Estimated by a model fitted to DFT

surrogate r²SCAN+rVV10 gives Im-3m Na(111) on P4/mbm Ta3B2(100) a work of separation of 1.55 J/m².

surrogate r²SCAN+rVV10 predicts that P6/mmm HfB2(10-11) on Pm-3m TiRu(111) has a work of separation of 4.15 J/m².